Estimated by a model fitted to DFT

Ag2BaSnS4(010) [I222] covered by Ru(0001) [P63/mmc] by estimated r²SCAN+rVV10 (remark: this method failed a lab check: work of separation) => work of separation 2.18 J/m²
Ta4N5(001) [I4/m] covered by FeRh(100) [Pm-3m] by estimated r²SCAN+rVV10 => work of separation 3.6 J/m²
LaZn(100) [Pm-3m] covered by Ni3Sn4(001) [C2/m] by estimated r²SCAN+rVV10 => work of separation 2.32 J/m²
Ag3PS4(010) [Pmn21] covered by FeAl6(001) [Cmcm] by estimated r²SCAN+rVV10 (remark: this method failed a lab check: work of separation) => work of separation 1.67 J/m²
V3B2(100) [P4/mbm] covered by In(110) [I4/mmm] by estimated r²SCAN+rVV10 => work of separation 2.81 J/m²
P-3m1 Ti2O(0001) on I-4 Ti3Ge(101) by estimated r²SCAN+rVV10 => work of separation 4.05 J/m²
MnPt(110) [P4/mmm] covered by Zr3Al3C5(0001) [P63/mmc] by estimated r²SCAN+rVV10 => work of separation 2.96 J/m²
TaN(100) [Fm-3m] covered by Pd2Ge(10-10) [P-62m] by estimated r²SCAN+rVV10 => work of separation 2.4 J/m²
orthorhombic perovskite-type YAlO3(001)/Ni(001) interface by estimated r²SCAN+rVV10 (remark: this method failed a lab check: a work of adhesion's change between two substrates) => work of separation 1.76 J/m²
Im-3m V(100) on Fd-3m MgCu2(100) by estimated r²SCAN+rVV10 => work of separation 3.47 J/m²
Tc(0001) [P63/mmc] covered by Ni3Si(100) [Pm-3m] by estimated r²SCAN+rVV10 => work of separation 5.44 J/m²
AgInTe2(001) [I-42d] covered by NiB(010) [Cmcm] by estimated r²SCAN+rVV10 (remark: this method failed a lab check: work of separation) => work of separation 1.54 J/m²
CaCrO4(100) [I41/amd] covered by La(0001) [P63/mmc] by estimated r²SCAN+rVV10 (remark: this method failed a lab check: work of separation) => work of separation 2.57 J/m²
I41/amd ZrSiO4(100) on P63mc CdS(10-10) by estimated r²SCAN+rVV10 => work of separation 0.46 J/m²
Co(100) [Fm-3m] covered by RuB2(100) [Pmmn] by estimated r²SCAN+rVV10 => work of separation 4.02 J/m²
TiB(001) [Pnma] covered by TiN(100) [Fm-3m] by estimated r²SCAN+rVV10 => work of separation 4.24 J/m²